| compound | theory | remark | n-type barrier height [eV] |
|---|---|---|---|
| 1L-WSSe (Se side down) on a HfSiS electrode | ML-r2SCAN+rVV10 with HSE06 band edges | this method failed a lab check | 1.5 |
| 1L-α-In2Se3 (tetrahedral In down) on a Cu(100) electrode | ML-r2SCAN+rVV10 with HSE06 band edges | this method failed a lab check | 0.2 |
| 1L-HfSe2 on a Co(0001) electrode | ML-r2SCAN+rVV10 with HSE06 band edges | this method failed a lab check | 0.2 |
| 1L-SnSe2 on a Pb(100) electrode | ML-r2SCAN+rVV10 with HSE06 band edges | this method failed a lab check | 0.1 |
| 1L-phosphorene on a VS2 electrode | ML-r2SCAN+rVV10 with HSE06 band edges | this method failed a lab check | 1.3 |
| 1L-WSi2N4 on a Sb(01-12) electrode | ML-r2SCAN+rVV10 with HSE06 band edges | this method failed a lab check | 1.1 |
| 1L-SnO on an As(0001) electrode | ML-r2SCAN+rVV10 with HSE06 band edges | this method failed a lab check | 2.0 |
| 1L-PdSe2 on a Fe(110) electrode | ML-r2SCAN+rVV10 with HSE06 band edges | this method failed a lab check | 1.1 |
| 1L-antimonene on a Ru(10-11) electrode | ML-r2SCAN+rVV10 with HSE06 band edges | this method failed a lab check | 1.0 |
| 1L-MoSSe (Se side down) on a Zr(0001) electrode | ML-r2SCAN+rVV10 with HSE06 band edges | this method failed a lab check | 0.7 |
| 1L-α-In2Se3 (octahedral In down) on a CoSi2(111) electrode | ML-r2SCAN+rVV10 with HSE06 band edges | this method failed a lab check | -0.4 |
| monolayer SnS on Pb(111) | ML-r2SCAN+rVV10 with HSE06 band edges | this method failed a lab check | 0.8 |
| 1L-ZrS3 on a Pb(100) electrode | ML-r2SCAN+rVV10 with HSE06 band edges | this method failed a lab check | 0.1 |
| 1L-GaTe on a Pd(110) electrode | ML-r2SCAN+rVV10 with HSE06 band edges | this method failed a lab check | 1.0 |
| 1L-ZrSe2 on a ZrSiTe electrode | ML-r2SCAN+rVV10 with HSE06 band edges | this method failed a lab check | 0.3 |
| 1L-MoSi2N4 on a CuZn(110) electrode | ML-r2SCAN+rVV10 with HSE06 band edges | this method failed a lab check | 0.9 |
| monolayer α-In2Se3 (tetrahedral In down) on ZrC(100) | ML-r2SCAN+rVV10 with HSE06 band edges | this method failed a lab check | 0.2 |
| 1L-ZrS3 on a Zn(10-10) electrode | ML-r2SCAN+rVV10 with HSE06 band edges | this method failed a lab check | 0.1 |
| 1L-Bi2Te3 on a Bi(01-12) electrode | ML-r2SCAN+rVV10 with HSE06 band edges | this method failed a lab check | -0.7 |
| 1L-TiS3 on a Mo(110) electrode | ML-r2SCAN+rVV10 with HSE06 band edges | this method failed a lab check | -0.1 |
| 1L-TiS3 on a Sn(100) electrode | ML-r2SCAN+rVV10 with HSE06 band edges | this method failed a lab check | 0.2 |
| 1L-antimonene on a Pt3Sn(111) electrode | ML-r2SCAN+rVV10 with HSE06 band edges | this method failed a lab check | 0.8 |
| monolayer SnSe2 on Co(0001) | ML-r2SCAN+rVV10 with HSE06 band edges | this method failed a lab check | 0.1 |
| 1L-Sb2Te3 on a Td-WTe2 electrode | ML-r2SCAN+rVV10 with HSE06 band edges | this method failed a lab check | 0.3 |
| 1L-h-BN on a Ni(100) electrode | ML-r2SCAN+rVV10 with HSE06 band edges | this method failed a lab check | 2.2 |
| 1L-HfSe2 on a Pt(100) electrode | ML-r2SCAN+rVV10 with HSE06 band edges | this method failed a lab check | 0.5 |
| 1L-WS2 on a HfTe2 electrode | ML-r2SCAN+rVV10 with HSE06 band edges | this method failed a lab check | 1.1 |
| monolayer GaS on Pb(100) | ML-r2SCAN+rVV10 with HSE06 band edges | this method failed a lab check | 0.5 |
| 1L-GeS on a Co(0001) electrode | ML-r2SCAN+rVV10 with HSE06 band edges | this method failed a lab check | 1.0 |
| 1L-GaTe on a ZrTe2 electrode | ML-r2SCAN+rVV10 with HSE06 band edges | this method failed a lab check | 1.4 |
| 1L-HfS2 on a PtTe2 electrode | ML-r2SCAN+rVV10 with HSE06 band edges | this method failed a lab check | 0.2 |
| 1L-PtTe2 on a NbC(100) electrode | ML-r2SCAN+rVV10 with HSE06 band edges | this method failed a lab check | 0.5 |